# A fitted model's guesses for known or invented materials (not calculations)

- ZrH$_{2}$ in I4/mmm: ML-r²SCAN room-temperature resistivity 17 uOhm cm
- Au$_{3}$Si in Pm$\bar{3}$m: ML-PBEsol room-temperature resistivity 22 uOhm cm